Surrogate-model predictions

When Fdd2 Y3Ge5(010) on Pnma PdSi(101) is calculated with ML-r2SCAN+rVV10, the work of separation is 1.8 J/m². When the Ti6O(10-10)/titanium(0001) interface is calculated with ML-r2SCAN+rVV10, the work of separation is 4.1 J/m². We ran ML-r2SCAN+rVV10 on P63/mmc PtSb(10-10) on P63/mmc Ti2AlC(0001) and found that its work of separation is 3.5 J/m². We ran ML-r2SCAN+rVV10 on the LuPd(111)/iridium(111) interface and found that its work of separation is 4.1 J/m². When the palladium diarsenide (111)/MgCu2(111) interface is calculated with ML-r2SCAN+rVV10, the work of separation is 2.6 J/m². When the PdCu3(100)/magnesium scandium sulfide (100) interface is calculated with ML-r2SCAN+rVV10 (remark: this method failed a lab check: work of separation), the work of separation is 1.5 J/m². When the Ir3Si(110)/NdPt2(110) interface is calculated with ML-r2SCAN+rVV10, the work of separation is 4.2 J/m². When Im-3m W(110) on R-3c Al6Ge5(10-11) is calculated with ML-r2SCAN+rVV10 (remark: this method failed a lab check: work of separation), the work of separation is 3.4 J/m². We ran ML-r2SCAN+rVV10 on the LaRu2(100)/Bi2Se3O10(100) interface (remark: this method failed a lab check: work of separation) and found that its work of separation is 4.7 J/m². We ran ML-r2SCAN+rVV10 on the Cu3Al(100)/cadmium(10-10) interface and found that its work of separation is 1.9 J/m². When the YPd3(100)/AgScSe2(10-10) interface is calculated with ML-r2SCAN+rVV10 (remark: this method failed a lab check: work of separation), the work of separation is 1.8 J/m². When the Gd2BiO2(101)/molybdenum disilicide (101) interface is calculated with ML-r2SCAN+rVV10, the work of separation is 1.7 J/m². We ran ML-r2SCAN+rVV10 on the HfMo2(110)/strontium orthovanadate (01-12) interface (remark: this method failed a lab check: work of separation) and found that its work of separation is 1.8 J/m². We ran ML-r2SCAN+rVV10 on the lead telluride (100)/lanthanum oxyorthosilicate (100) interface and found that its work of separation is 0.6 J/m². When the hafnium trisulfide (001)/hafnium triselenide (10-1) interface is calculated with ML-r2SCAN+rVV10, the work of separation is 0.3 J/m². We ran ML-r2SCAN+rVV10 on the sodium fluoride (100)/Cd2GeAs4(001) interface and found that its work of separation is 0.2 J/m².